At the ML-DFT-HSE06 level, cubic TiRuBeSn intermetallic (F-43m) shows a high-frequency dielectric constant of 19.4. According to ML-DFT-r2SCAN, the (113) face of orthorhombic YPdCd2 intermetallic (Cmcm) has a γ_surf of 1.09 J/m^2. According to ML-r2SCAN+rVV10, a-In64Se21Bi15 (remark: a learned potential made the glass) has an energy of formation of -0.15 eV atom⁻¹. According to ML-DFT-r2SCAN, CuRe on an Al2O3 substrate (remark: a learned potential made the glass; this method failed a lab check) has an effective work function (EWF) of 4.09 eV.